These calculated values have been blurred a little, so none is exact.

Applied to the F-vacancy pair (F_{O}–v_{N}) in sinoite (disilicon dinitride oxide) (remark: F_O–v_N can rearrange into a lower defect; v_N(0) can rearrange into a lower defect; v_N can rearrange into a lower defect), approximate r2SCAN meta-GGA gives the binding energy (positive if they attract) (F_O(-1) + v_N(0) → F_O–v_N(-1)) as 1.17 eV.
Question: For the iron diselenide (010)/hexagonal molybdenum ditelluride (0001) interface, what is the conduction offset (film less substrate) in approximate r2SCAN+rVV10 with HSE06 band edges? Answer: about 0.37 eV.
Estimated binding energy (positive if they attract) (between neutral defects) for the Si-vacancy pair (Si_{Sc}–v_{Sc}) in bixbyite scandium sesquioxide (approximate HSE06 hybrid DFT): 5.06 eV.
[approximate HSE06 hybrid DFT] The metastable transition level below conduction band (+1/0) for the Ge-O pair (Ge_{Al}–O_{i}) in α-aluminum(III) oxide is 3.87 eV.
Entry for the Cl-F pair (Cl_{S}–F_{S}) in 2H-moly disulfide (P6_3/mmc) (remark: Cl_S–F_S(+2) has its parts in two layers): approximate r2SCAN meta-GGA lowest energy found relative to the nearest pair (charge +2, 4.44 Å apart) = about 0.41 eV.
In the case of diffusion of the In_{Ni}-v_{Ni} complex in fcc nickel (Fm-3m), the vacancy formation energy from approximate r2SCAN meta-GGA is 1.7 eV.
With exchange and correlation described by approximate HSE06 hybrid DFT, the binding energy (positive if they attract) (between neutral defects) for the Be-Be pair (Be_{Al}–Be_{Al}) in wurtzite aluminium nitride is -0.4 eV.
Going by approximate r2SCAN meta-GGA, the transition level above valence band (+3/+2) for the N-Zn pair (N_{O}–Zn_{In}) in c-diindium trioxide should be -0.1 eV.
The approximate r2SCAN meta-GGA segregation energy (from the interior of In0.5Al0.5As) for an interfacial Fe impurity occupying the Al, Ga or In site in the In0.5Al0.5As-on-In0.5Ga0.5As(001) heterostructure (1.44×10¹⁴ cm⁻²) is -0.12 eV.
The valence offset (film less substrate) that approximate r2SCAN+rVV10 with HSE06 band edges assigns to the niobium pentoxide (001)/CaNb2O4(011) interface is about -3.24 eV.
For the migration barrier (in all three dimensions) for In migration by the vacancy mechanism in Cu (Fm-3m, fcc, on Cu's site, paired with a vacancy of Cu), the approximate r2SCAN meta-GGA value is about 1.13 eV.
Approximate r2SCAN (Ansatz, on a learned potential's structure, mesh ang: 24) puts the segregation energy per defect for a Σ9(221) Ir grain boundary with the atom at the expanded site removed at about -1.32 eV.
The entry for the La-W pair (La_{Zr}–W_{Hf}) in hafnium zirconate (Pc, ordered mixed crystal) (remark: some electrons of La_Zr–W_Hf(-5) may be the host's own; La_Zr–W_Hf(-5) may not be converged; some electrons of W_Hf(-4) may be the host's own) records the approximate HSE06 hybrid DFT binding energy (positive if they attract) (La_Zr(-1) + W_Hf(-4) → La_Zr–W_Hf(-5)) as about 0.2 eV.
For reference, the approximate r2SCAN meta-GGA top of the highest hop in which the guest moves for diffusion of the N_{O}-v_{O} complex in polar orthorhombic hafnium(IV) oxide (Pca2_1, charge state -1) (remark: The program warned of excitonic_instability at the lowest form or on the highest hop, so an electronic state may not be the lowest; At the highest saddle the closed shell isn't the lowest electronic state; If the spin changes on the way, to 2 unpaired electrons, the barrier in HSE06 could be as low as 3.03 eV) is 3.0 eV.
